Estimated by a model fitted to DFT

4H-silicon carbide, defect pair of a substitutional zinc impurity at the silicon site and an interstitial sodium atom by estimated DFT-HSE06 (remark: shallow levels aren't counted) => E(0/−) - E_VBM 0.54 eV
monoclinic gallium oxide, defect pair of a substitutional carbon impurity at the oxygen site and a substitutional lanthanum impurity at the gallium site by ML-predicted DFT-HSE06 (remark: shallow levels aren't counted) => E(+/0) - E_VBM 2.87 eV
m-hafnium oxide, defect pair of a substitutional lanthanum impurity at the hafnium site and an interstitial potassium atom by ML-DFT-HSE06 => binding energy Eb (neutral pair from neutral constituents, positive if bound) 5.21 eV
molybdenite (molybdenum disulfide) (P6₃/mmc, no. 194), defect pair of a substitutional magnesium impurity at the molybdenum site and a substitutional nitrogen impurity at the sulfur site by surrogate DFT-HSE06 => binding energy Eb (neutral pair from neutral constituents, positive if bound) 0.7 eV
CuAu-I ordered As₂GaIn (P4̄m2, no. 115), defect pair of a substitutional copper impurity at the indium site and an interstitial fluorine atom, an ordered alloy by ML-predicted DFT-HSE06 => binding energy Eb (EF at the CBM, positive if bound) -0.26 eV
wurtzite gallium nitride, defect pair of a substitutional niobium impurity at the gallium site and a substitutional scandium impurity at the gallium site by ML-predicted DFT-HSE06 => binding energy Eb ((Nb_Ga-Sc_Ga)⁰ from Nb_Ga⁰ + Sc_Ga⁰, positive if bound) 0.22 eV
zinc-blende gallium arsenide, defect pair of a substitutional silver impurity at the gallium site and arsenic on the gallium site by ML-DFT-HSE06 (remark: shallow levels aren't counted) => E(+/0) - E_VBM 0.19 eV
diamond-cubic germanium, defect pair of a boron substitutional and an interstitial nitrogen atom by estimated DFT-HSE06 => binding energy Eb (EF at midgap, positive if bound) 0.97 eV
alpha-alumina (R3̄c, no. 167), defect pair of a substitutional nitrogen impurity at the oxygen site and an interstitial chromium atom by ML-DFT-HSE06 => binding energy Eb ((N_O-Crᵢ)⁴⁺ from N_O⁺ + Crᵢ³⁺, positive if bound) -0.16 eV
hexagonal lanthanum oxide, defect pair of a substitutional zirconium impurity at the lanthanum site and an interstitial copper atom by estimated DFT-HSE06 (remark: shallow levels aren't counted) => E(0/2−) - E_VBM 4.9 eV
Ir (iridium) (Fm3̄m, no. 225), migration of the In_Ir–V_Ir pair, fcc by surrogate DFT-r2SCAN => migration barrier 2.65 eV
NiSi₂ (nickel disilicide) (Fm3̄m, no. 225), migration of the Cd_Si–V_Si pair, fluorite-type by ML-estimated DFT-r2SCAN => migration barrier 1.94 eV